Estimated by a model fitted to DFT

With surrogate r²SCAN+rVV10, we obtain for Pnna BiTaO₄(010) with a Pm-3m Pd₃Sn(111) overlayer (remark: this method failed a lab check: work of separation) a work of separation (WoS) of 0.76 J m-2.
Calculations on P-3m1 BaMg₂As₂(0001) with a Fm-3m TaC(100) overlayer with surrogate r²SCAN+rVV10 (remark: this method failed a lab check: work of separation) yield a work of separation (WoS) of 0.94 J m-2.
With surrogate r²SCAN+rVV10, we obtain for Pm-3m YAg(100) with a P6/mmm YB₂(10-11) overlayer a work of separation (WoS) of 2.35 J m-2.
Calculations on I4/m Zr5Te4(100) on Fm-3m Cu(111) with surrogate r²SCAN+rVV10 yield a work of separation (WoS) of 1.14 J m-2.
Calculations on Fm-3m Co(110) with a P-3m1 Ta₂C(0001) overlayer with surrogate r²SCAN+rVV10 yield a work of separation (WoS) of 4.73 J m-2.
Calculations on Pm-3m SrTiO3(100) on Fm-3m AgCl(100) with surrogate r²SCAN+rVV10 yield a work of separation (WoS) of 1.05 J m-2.
Calculations on the Sr(111)–wurtzite-structured AlN(11−20) interface with surrogate r²SCAN+rVV10 (remark: this method failed its lab check) yield an interfacial cleavage energy of 1.39 J m-2.
With surrogate r²SCAN+rVV10, we obtain for Fm-3m K₂SnCl₆(100) with a P4₂/mnm MnF₂(100) overlayer a work of separation (WoS) of 0.27 J m-2.
With surrogate r²SCAN+rVV10, we obtain for P4/nmm LaOF(101) with a R-3m CsICl₂(11-20) overlayer a work of separation (WoS) of 0.33 J m-2.
With surrogate r²SCAN+rVV10, we obtain for I4/mmm Ba2ZrS4(001) on Pm-3m CsPbF3(100) a work of separation (WoS) of 0.71 J m-2.
Calculations on Pm-3m LaCd(110) on Pm-3m TmMg(100) with surrogate r²SCAN+rVV10 yield a work of separation (WoS) of 1.91 J m-2.
Calculations on Fm-3m ZrN(100) on P63/mmc Zr2InN(0001) with surrogate r²SCAN+rVV10 yield a work of separation (WoS) of 2.43 J m-2.
Calculations on the Ga(010)–FeB-structured HfSi(111) interface with surrogate r²SCAN+rVV10 (remark: this method has passed no lab check, and failed one on pairs that react) yield an interfacial cleavage energy of 2.26 J m-2.
With surrogate r²SCAN+rVV10, we obtain for Cmcm YGe(001) with a P6/mmm YSi₂(11-20) overlayer a work of separation (WoS) of 1.48 J m-2.
With surrogate r²SCAN+rVV10, we obtain for R-3 Mo₃Te₄(10-11) with a Cmcm Y₃Ge₄(001) overlayer a work of separation (WoS) of 1.17 J m-2.
With surrogate r²SCAN+rVV10, we obtain for P4/nmm InBi(001) with a Fm-3m Ag(111) overlayer a work of separation (WoS) of 0.93 J m-2.